Within ML-DFT (r2SCAN), As₄Ru₆Sr in P6̄m2 is found to have a bulk modulus B of 201 GPa. C₄Hf₂Pb₂SbZr₄ in R3m was studied in ML-DFT (r2SCAN), where its shear modulus G equals 70 GPa. Br_O in Ba(ClO₄)₂ (barium perchlorate) in Fddd (in the growth environment that most promotes this defect) was studied in ML-r2SCAN with HSE06 band edges (remark: further charges may be stable), where its formation energy (EF = Eg/2) equals 2.4 eV. MgPSe₃(0001) with a HgCdTe₂(100) [zincblende (110)] overlayer was studied in ML-r2SCAN+rVV10 (remark: this method failed a lab check), where its separation work equals 0.2 J m-2. The (0001) surface of Zn3InSnSe2 in R-3m was studied in ML-RPBE, where its DFT-RPBE OH adsorption energy equals 0.1 eV. Within ML-hybrid DFT (HSE06), the (110) surface of C16H14N2S4Pb in C2/c (from the bulk band edges) is found to have an ionization potential (IP) of 5.6 eV. The (010) surface of TlTeS2 in P1 was studied in ML-r2SCAN+rVV10, where its surface formation energy equals 0.2 J m-2. Within ML-PBEsol + spin-orbit coupling, FeGaPt₆ in Fm3̄m is found to have an electrical resistivity at 300 K of 35 μΩ·cm.